ML estimates

When Pu$_{3}$NbI$_{3}$ (I4$_{1}$32) is calculated with ML-r2SCAN+rVV10, the shear-wave speed c$_{s}$ is 1.43 km/s.
We ran ML-DFT-r2SCAN on CePt$_{6}$Ge$_{4}$ (P-6m2) and found that its shear-wave speed c$_{s}$ is 1.66 km/s.
When TaAlGa$_{6}$IrRh$_{2}$ (Im-3m) is calculated with ML-DFT-r2SCAN, the shear-wave speed c$_{s}$ is 2.47 km/s.
We ran ML-DFT-r2SCAN on Ca$_{17}$ZnSi$_{6}$Ni$_{7}$P$_{6}$ (Pmmm) and found that its shear-wave speed c$_{s}$ is 3.48 km/s.
When Pt$_{3}$CrRh$_{2}$ (Cmmm) is calculated with ML-DFT-r2SCAN, the shear-wave speed c$_{s}$ is 2.68 km/s.
We ran ML-DFT-r2SCAN on MgB$_{9}$C (R-3m) and found that its shear-wave speed c$_{s}$ is 6.56 km/s.
When Gd$_{4}$B$_{2}$Te (I4/mmm) is calculated with ML-DFT-r2SCAN, the shear-wave speed c$_{s}$ is 2.13 km/s.
We ran ML-DFT-r2SCAN on Ta6Ce3N (R3) and found that its shear-wave speed c$_{s}$ is 1.85 km/s.
When BaAg$_{2}$ (Imma) is calculated with ML-DFT-r2SCAN, the shear-wave speed c$_{s}$ is 1.56 km/s.
When NaTlBr$_{4}$ (Pnna) is calculated with ML-r2SCAN+rVV10, the shear-wave speed c$_{s}$ is 1.143 km/s.
When La4BeAg (F-43m) is calculated with ML-DFT-r2SCAN, the shear-wave speed c$_{s}$ is 1.46 km/s.
When TaNb2Sb6 (Cm) is calculated with ML-r2SCAN+rVV10, the shear-wave speed c$_{s}$ is 2.83 km/s.
When YLaO2Se (P21/m) is calculated with ML-DFT-r2SCAN, the shear-wave speed c$_{s}$ is 2.48 km/s.
When BaGa$_{2}$Ti$_{2}$O$_{8}$ (P-3) is calculated with ML-DFT-r2SCAN, the shear-wave speed c$_{s}$ is 2.49 km/s.
When YBa$_{4}$Ga$_{2}$Si (R-3m) is calculated with ML-DFT-r2SCAN, the shear-wave speed c$_{s}$ is 1.67 km/s.
When Ti$_{3}$NiPd$_{2}$ (Cmmm) is calculated with ML-DFT-r2SCAN, the shear-wave speed c$_{s}$ is 2.68 km/s.
When MgIn3Bi (P-1) is calculated with ML-r2SCAN+rVV10, the shear-wave speed c$_{s}$ is 1.149 km/s.
We ran ML-DFT-r2SCAN on Ti2NiB2MgIn2 (P-4m2) and found that its shear-wave speed c$_{s}$ is 3.29 km/s.
When LaV$_{3}$C$_{2}$ (P-3m1) is calculated with ML-DFT-r2SCAN, the shear-wave speed c$_{s}$ is 3.27 km/s.
When Li$_{4}$GeRu$_{9}$Pt$_{3}$Rh$_{3}$ (Ima2) is calculated with ML-DFT-r2SCAN, the shear-wave speed c$_{s}$ is 2.87 km/s.
We ran ML-r2SCAN+rVV10 on ordered SnS$_{0.2}$Se$_{0.8}$ (I4) and found that its shear-wave speed c$_{s}$ is 1.99 km/s.
When Ag$_{2}$GaAl$_{4}$ (R-3m) is calculated with ML-DFT-r2SCAN, the shear-wave speed c$_{s}$ is 2.29 km/s.
When Sc5BrTe4 (I4/m) is calculated with ML-DFT-r2SCAN, the shear-wave speed c$_{s}$ is 2.23 km/s.
When Ge$_{2}$SiS$_{6}$ (Ccce) is calculated with ML-r2SCAN+rVV10, the shear-wave speed c$_{s}$ is 2.27 km/s.
We ran ML-DFT-r2SCAN on HfCu2Zn (Fm-3m) and found that its shear-wave speed c$_{s}$ is 2.21 km/s.
When Ti$_{5}$MoIn$_{2}$ (P-4m2) is calculated with ML-DFT-r2SCAN, the shear-wave speed c$_{s}$ is 2.77 km/s.
When Rb$_{2}$EuMgBi$_{2}$ (P-4m2) is calculated with ML-r2SCAN+rVV10, the shear-wave speed c$_{s}$ is 1.44 km/s.
We ran ML-DFT-r2SCAN on GdCu (Pbcm) and found that its shear-wave speed c$_{s}$ is 1.57 km/s.
We ran ML-DFT-r2SCAN on Cu$_{3}$NbCr$_{8}$Se$_{16}$ (R3m) and found that its shear-wave speed c$_{s}$ is 2.32 km/s.
We ran ML-r2SCAN+U on Bi$_{2}$MnRhO$_{6}$ (Cm) and found that its shear-wave speed c$_{s}$ is 2.38 km/s.
We ran ML-DFT-r2SCAN on CuPdSc4S8 (F-43m) and found that its shear-wave speed c$_{s}$ is 2.63 km/s.
When EuMgIrH4 (P213) is calculated with ML-DFT-r2SCAN, the shear-wave speed c$_{s}$ is 2.12 km/s.